These calculated values have been blurred a little, so none is exact

With approximate r2SCAN, we obtain for O-vacancy-assisted migration of O-site C in rutile TiO₂ (q = 0) (remark: The test that the top is a first-order saddle didn't settle) a ΔE_m for 3D migration of 1.35 eV.

With approximate r2SCAN, we obtain for Pd migration by the interstitial mechanism in La2O3 [P-3m1] (hexagonal, charge +2) a migration barrier within the (0 0 1) plane of 1.07 eV.

With approximate r2SCAN, we obtain for Pt hopping between interstitial positions in tetragonal SrTiO₃ (q = +2) a ΔE_m for 3D migration of 3.92 eV.

Calculations on F migration by the interstitial mechanism in BAs [F-43m] (zinc-blende, charge -1) with approximate HSE06 yield a ΔE_m for 3D migration of 1.14 eV.

Calculations on Ga-vacancy-assisted migration of Ga-site Al in GaP (q = -3) with approximate HSE06 yield a ΔE_m for 3D migration of 1.98 eV.

Calculations on Si hopping between interstitial positions in ordered ferroelectric Hf₀.₅Zr₀.₅O₂ (q = +4) with approximate HSE06 yield a migration barrier height along [1 0 0] of 1.6 eV.

With approximate r2SCAN, we obtain for Ag migration by the interstitial mechanism in SnO2 [P42/mnm] (rutile, charge +1) a migration barrier height along [0 0 1] of 0.25 eV.

Calculations on Ga-vacancy-assisted migration of Ga-site Zn in GaN (q = -4) with approximate r2SCAN (remark: The guest and the vacancy have formal charges of one sign, so they may repel, and be kept together only by the definition) yield a migration barrier within the (0 0 1) plane of 1.66 eV.

With approximate r2SCAN, we obtain for Mn migration by the interstitial mechanism in WS2 [P63/mmc] (bulk 2H, charge +2, unpaired electrons: 5) a migration barrier within the (0 0 1) plane of 1.48 eV.

With approximate r2SCAN, we obtain for Ca hopping between interstitial positions in MgO (q = +2) (remark: r2SCAN's barrier changed by -0.37 eV from the smaller supercell to the larger, so it may not be converged in the cell's size; In r2SCAN a form with the displaced host atom further from the guest, or the host further rearranged, lies up to 0.2 eV below the lowest compact form) a ΔE_m for 3D migration of 1.84 eV.

With approximate r2SCAN, we obtain for La hopping between interstitial positions in corundum Al₂O₃ (q = +3) (remark: r2SCAN's barrier changed by -0.49 eV from the smaller supercell to the larger, so it may not be converged in the cell's size; In r2SCAN a form with the displaced host atom further from the guest, or the host further rearranged, lies up to 0.6 eV below the lowest compact form) a ΔE_m for 3D migration of 4.79 eV.

Calculations on F hopping between interstitial positions in rutile GeO₂ (q = +1) with approximate r2SCAN yield a migration barrier height along [1 -1 0] of 1.64 eV.

With approximate r2SCAN, we obtain for Ta-vacancy-assisted migration of Ta-site Al in rock-salt TaC (remark: The lowest form has the vacancy as far from the guest as the definition allows, so they may repel, and be kept together only by the definition) a ΔE_m for 3D migration of 5.11 eV.

Calculations on B hopping between interstitial positions in C54 TiSi₂ with approximate r2SCAN yield a migration barrier height along [1 1 0] of 1.54 eV.

Calculations on Si-vacancy-assisted migration of Si-site B in 4H-SiC (q = 0, unpaired electrons: 1) with approximate HSE06 yield a migration barrier within the (0 0 1) plane of 7.39 eV.

With approximate r2SCAN, we obtain for Ni hopping between interstitial positions in zircon-type HfSiO₄ (q = 0) a migration barrier height along [0 0 1] of 0.12 eV.

Calculations on Si hopping between interstitial positions in orthorhombic YF₃ (q = +4) with approximate r2SCAN (remark: 1 of the search's elastic bands or relaxations gave no result, which could hide a lower path) yield a migration barrier height along [0 1 0] of 2.37 eV.

With approximate HSE06, we obtain for Hf hopping between interstitial positions in zircon-type ZrSiO₄ (q = +2) (remark: In r2SCAN a form with the displaced host atom further from the guest, or the host further rearranged, lies up to 0.1 eV below the lowest compact form) a migration barrier height along [0 0 1] of 0.39 eV.

Calculations on C hopping between interstitial positions in hexagonal BN (q = -2) with approximate HSE06 yield a migration barrier within the (0 0 1) plane of 0.67 eV.

With approximate r2SCAN, we obtain for vanadium migration by the interstitial mechanism in Si [Fd-3m] (diamond-cubic, charge 0, unpaired electrons: 1) (remark: If the spin changes on the way, to 5 unpaired electrons, the barrier in r2SCAN could be as low as 1.18 eV; In HSE06 the form with 5 unpaired electrons is 0.09 eV lower, and its own barrier is 1.00 eV; If the spin changes on the way, to 3 unpaired electrons, the barrier in r2SCAN could be as low as 1.38 eV; If the spin changes on the way, to 3 unpaired electrons, the barrier in HSE06 could be as low as 1.12 eV) a ΔE_m for 3D migration of 1.31 eV.

Calculations on Zr migration by the interstitial mechanism in GaAs [F-43m] (zinc-blende, charge +2, unpaired electrons: 2) with approximate HSE06 (remark: The search reached its limit of time before it had tried every likely hop, so a lower path is likelier than usual; If the spin changes on the way, to 0 unpaired electrons, the barrier in r2SCAN could be as low as 1.20 eV; If the spin changes on the way, to 0 unpaired electrons, the barrier in HSE06 could be as low as 1.32 eV) yield a ΔE_m for 3D migration of 1.82 eV.

Calculations on Ar hopping between interstitial positions in zinc-blende ZnS (q = 0) with approximate r2SCAN (remark: The lowest form's or the saddle's largest moves, in the smaller cell and then in HSE06, add up to over 0.8 Å, so HSE06's value is less sure) yield a ΔE_m for 3D migration of 0.22 eV.

Calculations on Mn migration by the interstitial mechanism in SnO [P4/nmm] (tetragonal, charge +2, unpaired electrons: 5) with approximate r2SCAN yield a migration barrier within the (0 0 1) plane of 0.52 eV.

With approximate r2SCAN, we obtain for Ta migration by the vacancy mechanism in Mo [Im-3m] (bcc, on Mo's site, paired with a vacancy of Mo) a ΔE_m for 3D migration of 1.16 eV.

Calculations on Al-vacancy-assisted migration of Al-site Mo in Al with approximate r2SCAN yield a ΔE_m for 3D migration of 2.36 eV.

With approximate r2SCAN, we obtain for Mn migration by the vacancy mechanism in Pt [Fm-3m] (fcc, on Pt's site, paired with a vacancy of Pt) (remark: In r2SCAN the guest polarises the host, so that the supercell has 16 Bohr magnetons at the lowest form, and 8 at the saddle) a ΔE_m for 3D migration of 0.6 eV.

Calculations on N hopping between interstitial positions in bixbyite Y₂O₃ (q = -3) with approximate HSE06 (remark: In r2SCAN a form with the displaced host atom further from the guest, or the host further rearranged, lies up to 0.3 eV below the lowest compact form) yield a ΔE_m for 3D migration of 2.1 eV.

With approximate r2SCAN, we obtain for He hopping between interstitial positions in β-Si₃N₄ (q = 0) a migration barrier height along [0 0 1] of 0.23 eV.

Calculations on H hopping between interstitial positions in bulk 2H-MoS₂ (q = -1) with approximate HSE06 yield a migration barrier within the (0 0 1) plane of 0.35 eV.

Calculations on C hopping between interstitial positions in α-quartz SiO₂ (q = 0) with approximate r2SCAN (remark: The r2SCAN search in 72 sites also met a path whose top is at only about 2.5 eV; The lowest form's or the saddle's largest moves, in the smaller cell and then in HSE06, add up to over 0.8 Å, so HSE06's value is less sure) yield a ΔE_m for 3D migration of 2.96 eV.

With approximate r2SCAN, we obtain for Cd-vacancy-assisted migration of Cd-site Na in CdTe (q = -3) (remark: The guest and the vacancy have formal charges of one sign, so they may repel, and be kept together only by the definition; In r2SCAN a form with the empty site further from the guest, or the host further rearranged, lies up to 0.2 eV below the lowest compact form) a ΔE_m for 3D migration of 0.47 eV.

With approximate r2SCAN, we obtain for Ti-vacancy-assisted migration of Ti-site Zr in TiN a ΔE_m for 3D migration of 4.13 eV.